crystalline TaNbC2/a-ZrO2, with 4.5 O/nm² at the interface was studied in ML-r²SCAN (remark: a learned potential made the glass), where its unrelaxed work of separation equals 3.43 J/m².